None of the values below was calculated or measured; each is a machine-learned estimate of what the named method would yield. Some random noise has been added.

Modelling an interstitial Hf atom at the Si(001) face beneath a layer of PtGe (remark: an idealized interface) with ML-r2SCAN, one finds that the best-site segregation energy (interface minus semiconductor interior) is -3.1 eV.
With exchange and correlation described by ML-r2SCAN+rVV10, the film-substrate work of separation (including relaxation, with the impurity remaining on the surface where it is more stable) for the TiN(001)/lithium niobate-type LiTaO3(11-20) junction incorporating N at 3.7 atoms per nm² (remark: this method failed a lab check: a work of adhesion's change between two substrates) is 2.7 J/m2.
Using ML-r2SCAN, we find that the interfacial segregation energy (energy at the preferred interface site, taking the semiconductor interior as zero) for the Zr5Si3/Si(111) heterointerface hosting N at an interstitial site (remark: an idealized interface) is about -2.8 eV.
ML-HSE06 puts the defect binding energy (pair and separate parts all uncharged, positive means bound) for one N atom in place of a host O atom and an extra Au atom between lattice sites on neighbouring sites in TiO2 (P42/mnm) at 0.91 eV.
In ML-r2SCAN, the segregation energy (dopant energy at the best interface site minus that inside the semiconductor) associated with substitutional In at the interface that Ge(110) forms with Sc (remark: an idealized interface) is about -1.5 eV.
The entry for the Al(111)/C40-type TaSi2(11-21) boundary decorated with 8.7 Cl atoms per square nanometre (remark: not checked against measurements) records the ML-r2SCAN work of separation (relaxed separated slabs minus the joined interface, per unit area, with the impurity on its preferred side) as about 0.6 J/m².
[ML-r2SCAN] The relaxed interfacial work of separation for a layer of Ce(001) on a substrate of Ta2C(01-12) (anti-CdI2 structure) with Cl at 1.8 atoms per nm² sandwiched between them (remark: not checked against measurements) is 3.0 J/m².
